Estimates, from a fitted model

For each compound: ML-estimated direct gap [electron volts]; ML-estimated static dielectric constant ε(0); ML-estimated linear thermal expansivity [10⁻⁶/K]; ML-estimated fundamental band gap [electron volts]
ClCrO₂ = 2.30, 6.0, 24.1, 1.52
R-3m B6As0.85P0.15 = 3.43, 7.7, 5.4, 3.33
Li₃ClO = 6.94, 10.0, 24.6, 6.83
In₀.₇Fe₀.₃N = 1.24, 18.7, 7.5, 0.85
La₁.₃₁Bi₀.₆₉S₃ = 1.80, 39.7, 14.3, 1.36
Ti₁₅O₁₉ = 0.80, 20.2, 10.5, 0.08
Ag₂GeSbS₄ = 2.05, 14.1, 11.3, 2.00
Fe₂TiLu₂O₇ = 1.70, 20.9, 7.5, 1.28
PbIn6Se10 = 1.82, 20.7, 13.1, 1.58
Eu₂ZnO₄ = 2.60, 15.4, 8.5, 3.34
Cd₃Tm₄LaP₃S₆ = 2.07, 17.7, 9.3, 1.79
ZrBaRb₉As₅ = 1.26, 12.0, 30.3, 1.02
NiMoS4 = 1.10, 12.8, 12.9, 0.78
orthorhombic SnS₀.₉Te₀.₁ (Pnma) = 1.12, 37.6, 15.3, 1.02
EuHfN2 = 1.30, 31.9, 8.5, 1.17
Mg₂NdH₈N₅ = 4.09, 8.6, 15.1, 3.73
V₅Dy₃O₁₇ = 3.93, 12.4, 5.2, 3.04
Ge0.96Sn0.04S = 1.55, 21.7, 13.4, 1.55
In₄CdS₇ = 2.55, 15.3, 11.0, 2.17
V5Ba2O12 = 2.16, 10.3, 13.7, 1.59
HgS₀.₉₄Se₀.₀₆ = 1.09, 21.5, 10.8, 1.23
K₆TiSi₆Pd₄ = 1.44, 13.1, 22.2, 1.07
Rb₀.₉₄Li₀.₀₆B₅.₆₇ = 1.42, 8.8, 9.9, 1.88
Nd0.49Ca2.51Te4 = 1.27, 16.5, 15.9, 1.05